Please note that all values here are machine-learned estimates of the indicated method's results, not actual calculations or measurements. Some random noise has been added.

Checked the ML-estimated HSE06 binding energy (cost of moving the two defects far apart, all species neutral) for a single Pd atom replacing Ge adjacent to a single Al interstitial in Ge and got 2.87 eV.
The table lists the ML-estimated r2SCAN interface segregation energy (lowest-energy interface site minus semiconductor bulk site) for the F interstitial sitting between the CaPb3 film and the Si(001) surface (remark: an idealized interface) as -3.75 eV.
The ML-estimated r2SCAN+rVV10 prediction for the work of adhesion (energy per area to part the interface into relaxed surfaces, leaving the impurity where the energy is lower) of Bi(0001) on MoN-ended δ-MoN-type MoN(11-20) with 5.4 atoms/nm² of N where the two meet (remark: this method has passed no lab check, and failed one on pairs that react) is 1.02 J/m2.
Within ML-estimated r2SCAN, the segregation energy (best interface site versus semiconductor bulk, negative values favour pile-up) for interstitial Cu at the boundary between Si(110) and a film of NiGe (remark: an idealized interface) comes to -1.44 eV.
Within the ML-estimated r2SCAN approximation, the segregation energy per atom (most stable interface position minus a position inside the semiconductor) for a single As atom replacing Si at the plane of contact between YZn3 and Si(110) (remark: an idealized interface) takes the value -0.9 eV.
Using ML-estimated HSE06, we find that the complex binding energy (sum of the two neutral formation energies minus that of the neutral pair) for the Be_Si substitutional defect next to the Ta_Ge substitutional defect in SiGe is 1.1 eV.
Applied to substitutional vanadium on the Ge site paired with a single Ge vacancy at nearest-neighbour distance in SiGe, ordered as zinc blende (the real alloy is random), ML-estimated HSE06 gives the binding energy (energy released when two neutral defects form a neutral pair) as 2.18 eV.
For one Nb atom in place of a host Si atom and an interstitial Cu atom in adjacent positions in the silicon lattice, the pair binding strength (energy by which the neutral pair lies below its separate neutral constituents) at the ML-estimated HSE06 level of theory is 1.1 eV.
Evaluating the relaxed work of separation (cost per unit area of detaching the film, with the impurity on the more favourable face) for Sb(0001)/Mo-ended SrMoO3(001) (cubic perovskite structure) with H impurities at 7.2e14 cm⁻² between film and substrate (remark: this method has passed no lab check, and failed one on pairs that react) with ML-estimated r2SCAN+rVV10 gives about 0.54 J/m².
According to ML-estimated r2SCAN+rVV10, the work of separation after relaxation for the Pt(001)/PtCoO2(11-20) (delafossite structure) stack with N at a dose of 1.4e15 cm^-2 between the layers (remark: this method has passed no lab check, and failed one on pairs that react) equals 0.36 J/m².
If you need the interfacial work of separation (both surfaces relaxed, impurity retained by the one that binds it more strongly) for the Ni(001)/rock salt-type TiN(001) junction incorporating Mn at a dose of 7.5e14 cm^-2 (remark: this method has passed no lab check, and failed one on pairs that react), ML-estimated r2SCAN+rVV10 gives 3.4 J/m².
